Estimated by a model fitted to DFT

| formula | space group | system | functional | remark | result |
|---|---|---|---|---|---|
| polar orthorhombic HfO<sub>2</sub> | Pca2<sub>1</sub> | interstitial C complexed with interstitial Li | ML-estimated HSE06 | - | binding energy E<sub>b</sub> (neutral defects, positive if bound) 2.37 eV |
| hexagonal La<sub>2</sub>O<sub>3</sub> | - | C substitutional on O complexed with a Mo substitutional on La | ML-estimated HSE06 | - | binding energy E<sub>b</sub> (neutral defects, positive if bound) 2.58 eV |
| zinc-blende SiGe | F-43m | Sn on Ge's site next to interstitial Cu, an ordered alloy | surrogate HSE06 | - | binding energy E<sub>b</sub> (neutral defects, positive if bound) 0.11 eV |
| alpha-Al<sub>2</sub>O<sub>3</sub> | - | Be substitutional on Al complexed with a C substitutional on Al | ML-HSE06 | shallow levels aren't counted | (2-/4-) level relative to the valence band maximum 6.55 eV |
| cubic ZnTe | - | Cl substitutional on Te complexed with a Mg substitutional on Zn | surrogate HSE06 | - | binding energy E<sub>b</sub> (Cl<sub>Te</sub><sup>+</sup> + Mg<sub>Zn</sub><sup>0</sup> → (Cl<sub>Te</sub>-Mg<sub>Zn</sub>)<sup>+</sup>, positive if bound) 0.41 eV |
| zinc blende GaSb | F-43m | Br hopping between interstitial positions, charge state -1 | ML-r2SCAN | - | migration barrier 0.91 eV |
| cubic Y<sub>2</sub>O<sub>3</sub> | Ia-3 | C substitutional on O complexed with interstitial Co | ML-predicted HSE06 | shallow levels aren't counted | (3+/2+) level relative to the valence band maximum 2.57 eV |
| cubic diamond (C) | - | substitutional In complexed with substitutional N | ML-predicted HSE06 | - | binding energy E<sub>b</sub> (In<sub>C</sub><sup>0</sup> + N<sub>C</sub><sup>+</sup> → (In<sub>C</sub>-N<sub>C</sub>)<sup>+</sup>, positive if bound) 2.4 eV |